crystal, space group, functional, ΔEf [eV per atom]
CaAlPO, "I-4m2, tetragonal", ML-r2SCAN+rVV10, -2.1
RbO2H2F, "P-4, tetragonal", ML-r2SCAN meta-GGA, -1.5
FeAs2, "Pa-3, cubic", ML-r2SCAN meta-GGA, 0.0
Ba2YBiO6, R-3, ML-r2SCAN+rVV10, -2.7
BiAuF6, "R-3, rhombohedral", ML-r2SCAN+U, -1.8
Ca7Pd2Ag2, "Imm2, orthorhombic", ML-r2SCAN meta-GGA, -0.4
TiV2Cu, "P4mm, tetragonal", ML-r2SCAN meta-GGA, 0.0
AgCuOS, P21/m, ML-r2SCAN meta-GGA, -0.3